ML-r²SCAN gives a film of Ru₃Zr on a-Al₂O₃, with 4.5 O/nm² at the interface (remark: a learned potential made the glass; this method failed a lab check) an effective work function of 4.57 eV.
ML-r²SCAN predicts that Nb3Y on amorphous ZrO2 (remark: a learned potential made the glass; this method failed a lab check) has an effective work function of 3.62 eV.